Estimates, from a fitted model

The ML-estimated fundamental band gap of K6O5Ru equals 0.08 electron volts.
The room-temperature ML-estimated band gap of RbYbMgTe3 is 1.80 electron-volts.
N2 Te1 Zr2 has an ML-estimated band gap of 0.77 eV at room temperature.
Bi2Te1.32Se1.68 sample notes — ML-estimated band gap should be 0.16 eV.
The ML-estimated energy gap of B1 Ba2 Ga1 Se5 is on the order of 2.3 eV.
Furthermore, Fe2Si0.06Ge0.94O4 exhibits an ML-estimated band gap E_g of 2.84 eV.
Input parameters for Ca3 F2 Na2 O9 Te3: ML-estimated forbidden gap = 4.37 electron volts
Bear in mind that RbAuSe3 has an ML-estimated band gap of 1.87 eV.
In5 Li1 Te8 (space group Fd-3m, cubic) (room temperature) — ML-estimated forbidden gap: 0.8 eV
<!-- Ba2InSb0.7As0.3O6 ML-estimated bandgap: 3.21 electron volts -->
Students should remember that CsSn0.98Ge0.02Br3 has an ML-estimated fundamental gap of 2.25 electronvolts.
OK so Cu0.97Pd0.03CClNI0.01 has an ML-estimated E_g of 3.4 eV.